Machine-learning estimates, not calculations

β-gallium oxide (C2/m), Ca at the Ga position complexed with Sn at the Ga position by surrogate HSE => binding energy E_b (> 0 is attractive) for Fermi level at the host's own trapped hole's level -0.07 eV
zincblende gallium arsenide, Ca at the Ga position complexed with H at an interstitial site by ML-predicted HSE => binding energy E_b (> 0 is attractive) for neutral defects 2.14 eV
monoclinic ordered Hf0.5Zr0.5O2 (Pc), Cu at the Zr position complexed with La at the Zr position, ordered alloy by ML-predicted HSE => binding energy E_b (> 0 is attractive) for Cu_Zr^{×} + La_Zr′ ⇌ (Cu_Zr-La_Zr)′ 1.01 eV
monoclinic InGaZnO4 (IGZO) (P2/m), Al at the Zn position complexed with Sn at the Zn position, ordered alloy by ML-predicted HSE => binding energy E_b (> 0 is attractive) for neutral defects -0.17 eV
Cu2O (Pn-3m), Na on Cu's site next to S on O's site by ML-predicted HSE => binding energy E_b (> 0 is attractive) for E_F at the VBM 0.16 eV
β-Si3N4 (P63/m), B on Si's site next to Zr on Si's site by ML-estimated HSE => binding energy E_b (> 0 is attractive) for B_Si′ + Zr_Si′ ⇌ (B_Si-Zr_Si)′′ -0.11 eV
cubic C (carbon) (Fd-3m), P substitutional complexed with Cr at an interstitial site by ML-predicted HSE => binding energy E_b (> 0 is attractive) for P_C^{•} + Cr_i^{•} ⇌ (P_C-Cr_i)^{••} -0.85 eV
cubic yttrium oxide (Ia-3), P at the Y position complexed with Ta at the Y position by ML-predicted HSE => binding energy E_b (> 0 is attractive) for P_Y^{×} + Ta_Y^{×} ⇌ (P_Y-Ta_Y)^{×} 1.62 eV